Predictions of a model fitted to DFT for materials that may not exist:

Compound & Symmetry & System & Functional & Result \\
\hline
Sr$_{3}$Au$_{2}$Ge$_{2}$ (strontium gold germanide) & #12 & - & ML-r2SCAN & reflectance (dip in reflectance) 38.0 % \\
ordered Ba$_{1.5}$Sr$_{0.5}$MnReO$_{6}$ & #224 & - & ML-r²SCANh & largest atomic moment 4.2 μB \\
TmRuNi & Pnma & - & ML-r2SCAN & lowest plasma frequency 2.32 eV \\
CuCo$_{4}$ScS$_{8}$ (copper cobalt scandium sulfide) & #216 & at 300 kelvin & ML-r2SCAN & four phonon percent of heat carrying phonons scattering 4.41 \\
Y-Ir-Pd compound Y$_{2}$IrPd & #123 & - & ML-r2SCAN & states at the Fermi level 0.469 per eV per atom \\
ordered Mg$_{0.125}$Zn$_{0.875}$Se & #5 & - & ML-r²SCAN+rVV10 and r²SCAN & largest longitudinal d 0.7 pC/N \\
Nb-Mn-Ag compound Nb$_{2}$MnAg & #123 & - & ML-r2SCAN & wavelength (dip in reflectance) 461 nm \\
ordered Ge$_{0.25}$Sn$_{0.75}$ & #136 & - & ML-PBEsol & volume 31.0 Å³/atom \\
TaNiAs$_{2}$ (tantalum nickel arsenide) & #166 & - & ML-r2SCAN & states at Fermi level 0.450 per eV per atom \\
Mg$_{2}$Ga$_{2}$Se$_{5}$ (magnesium gallium selenide) & #164 & at 300 kelvin & ML-r²SCAN+rVV10 & frequency below which heat is carried (90%) 103 cm-1 \\
Cr$_{2}$NiAu$_{3}$S$_{3}$O$_{18}$ & #2 & - & ML-r²SCAN+rVV10 and r²SCAN & total infrared intensity 20860 km/mol \\
Si$_{1-x}$Ge$_{x}$ (x = 0.15625)/Zn$_{0.875}$Mg$_{0.125}$S$_{0.5}$Se$_{0.5}$ heterostructure grown on AlAs$_{0.875}$Sb$_{0.125}$(001) & - & - & ML-HSE06+SOC & estimated first layer's gap 0.63 eV \\
(NO$_{2}$)$_{2}$(S$_{3}$O$_{10}$) & #9 & - & ML-r²SCAN+rVV10 shifted to the HSE06 gap & efficiency of an ideal solar cell 0.5 μm thick by direct absorption 0.2 % \\
K-Ir-Ag-Sn compound K$_{4}$IrAgSn$_{9}$ & #42 & - & ML-r²SCAN+rVV10 shifted to the HSE06 gap & refractive index at 589 nm 3.88 \\
ordered Gd$_{3}$Ga$_{0.875}$Al$_{0.125}$O$_{6}$ & #8 & - & ML-r2SCAN & estimated band gap with spin-orbit coupling 3.98 eV \\